Surrogate-model predictions

## P4/mmm BaNb4O6(001) on Cmcm CrB(111)
ML-predicted r2SCAN+rVV10 results
separation work: 1.96 J m-2

## film of MoC(112̄0) [P6̄m2] on ZrSe₃(001) [P2₁/m]
ML-predicted r2SCAN+rVV10 results
remark: this method failed a lab check: work of separation
separation work: 1.4 J m-2

## film of Pt₂B(0001) [P6₃/mmc] on SiO₂(001) [I4̄2d]
ML-predicted r2SCAN+rVV10 results
remark: this method failed a lab check: work of separation
separation work: 1.45 J m-2

## film of HfB₁₂(110) [Fm3̄m] on BaZnF₄(010) [Cmc2₁]
ML-predicted r2SCAN+rVV10 results
remark: this method failed a lab check: work of separation
separation work: 1.3 J m-2

## film of Si₃Ge(112) [P4̄m2] [diamond structure (110)] on LiBr(110) [Fm3̄m]
ML-predicted r2SCAN+rVV10 results
separation work: 0.66 J m-2

## film of TiTe₂(0001) [P3̄m1] on Hf₂S(0001) [P6₃/mmc]
ML-predicted r2SCAN+rVV10 results
separation work: 2 J m-2

## Fm-3m Au(100) on P63/mcm Y5Ge3(0001)
ML-predicted r2SCAN+rVV10 results
separation work: 3.38 J m-2

## film of CoPt(001) [P4/mmm] on YGe(001) [Cmcm]
ML-predicted r2SCAN+rVV10 results
separation work: 3.32 J m-2

## film of Fe₃O₄(100) [Fd3̄m] on NdSe(100) [Fm3̄m]
ML-predicted r2SCAN+rVV10 results
separation work: 2.46 J m-2

## film of Ti₂AlC(0001) [P6₃/mmc] on Ru(101̄0) [P6₃/mmc]
ML-predicted r2SCAN+rVV10 results
separation work: 5.8 J m-2

## Pm-3m ScPt(110) on R-3m KErTe2(10-11)
ML-predicted r2SCAN+rVV10 results
remark: this method failed a lab check: work of separation
separation work: 0.81 J m-2

## film of SbI₃(0001) [R3̄] on LuNbO₄(221̄) [C2/c]
ML-predicted r2SCAN+rVV10 results
separation work: 0.35 J m-2

## Pm-3m FeCo(110) on Pbca PdSe2(001)
ML-predicted r2SCAN+rVV10 results
remark: this method failed a lab check: work of separation
separation work: 1.8 J m-2

## R-3m CdCl2(0001) on P41212 TeO2(110)
ML-predicted r2SCAN+rVV10 results
separation work: 0.2 J m-2

## film of NbAs₂(201̄) [C2/m] on PdTe(101̄0) [P6₃/mmc]
ML-predicted r2SCAN+rVV10 results
separation work: 0.93 J m-2

## CuZn(110) on a N-terminated TaN(112̄1) (ε-TaN type) substrate
ML-predicted r2SCAN+rVV10 results
remark: this method has passed no lab check, and failed one on pairs that react
ideal work of separation (W_sep): 2.12 J m-2

## film of CoSi₂(111) [Fm3̄m] on Nb₃B₂(100) [P4/mbm]
ML-predicted r2SCAN+rVV10 results
separation work: 3.82 J m-2

## film of Ta₃S₂(010) [Aem2] on CoGe₂(201) [Cmce]
ML-predicted r2SCAN+rVV10 results
separation work: 0.69 J m-2

## film of Mo₂N(001) [I4₁/amd] on VP(101̄0) [P6₃/mmc]
ML-predicted r2SCAN+rVV10 results
separation work: 3 J m-2

## film of NiMnSb(100) [F4̄3m] on ZnSe(100) [F4̄3m]
ML-predicted r2SCAN+rVV10 results
remark: this method failed a lab check: work of separation
separation work: 1.66 J m-2

## Zn(0001) on an In₂O₃(110) (bixbyite type) substrate
ML-predicted r2SCAN+rVV10 results
remark: this method failed a lab check: a work of adhesion's change between two substrates
ideal work of separation (W_sep): 1.24 J m-2

## P21/c Pd7Se2(001) on P42/mnm TiO2(100)
ML-predicted r2SCAN+rVV10 results
remark: this method failed a lab check: work of separation
separation work: 0.7 J m-2

## Im-3m Fe(100) on Pm-3m Sr3BiN(100)
ML-predicted r2SCAN+rVV10 results
remark: this method failed a lab check: work of separation
separation work: 1 J m-2

## film of ZrRu(110) [Pm3̄m] on LiBr(110) [Fm3̄m]
ML-predicted r2SCAN+rVV10 results
remark: this method failed a lab check: work of separation
separation work: 0.88 J m-2

## film of Ti(101̄0) [P6₃/mmc] on ThNi₂(101̄0) [P6/mmm]
ML-predicted r2SCAN+rVV10 results
separation work: 4.94 J m-2

## film of Sr₂NI(101̄4) [R3̄m] on ZnO(112̄0) [P6₃mc]
ML-predicted r2SCAN+rVV10 results
separation work: 1.16 J m-2

## film of CdS(101̄0) [P6₃mc] on SrMg₂As₂(101̄1) [P3̄m1]
ML-predicted r2SCAN+rVV10 results
separation work: 0.7 J m-2

## film of HoTe(100) [Fm3̄m] on Ir₃Ge₇(100) [Im3̄m]
ML-predicted r2SCAN+rVV10 results
separation work: 1.6 J m-2

## film of SrPd₂(110) [Fd3̄m] on ZrW₂(110) [Fd3̄m]
ML-predicted r2SCAN+rVV10 results
separation work: 4.13 J m-2

## film of FeCo(110) [Pm3̄m] on Fe(100) [Im3̄m]
ML-predicted r2SCAN+rVV10 results
separation work: 4.68 J m-2

## film of CaBr₂(010) [Pnnm] on AlP(110) [F4̄3m]
ML-predicted r2SCAN+rVV10 results
separation work: 0.43 J m-2

## film of MoSe₂(0001) [P6₃/mmc] on CaPdF₆(011̄2) [R3̄]
ML-predicted r2SCAN+rVV10 results
separation work: 0.3 J m-2